Learned estimates of DFT results for known or invented materials (not calculations).

We ran ML-r2SCAN on monoclinic Au4La3Pb2 (space group C2/m, monoclinic) and found that its avg. Im ε_inter for λ from 800 to 2500 nm is 34.2.

We ran ML-r2SCAN on orthorhombic La2LiN4Ta (space group Fmm2, orthorhombic) and found that its c-axis electron effective mass is 0.68 m_e.

We ran ML-r2SCAN+U shifted to the HSE06 gap on monoclinic Ca2Co5Ni3O40Te15 (space group P21, monoclinic) and found that its refractive index extrapolated to infinite wavelength is 2.05.

When the CuZn(110)/SrO(110) interface is calculated with ML-r2SCAN+rVV10 (remark: this method failed a lab check), the adhesion work (no more than twice the surface energy of the metal) is 1.40 J/m^2.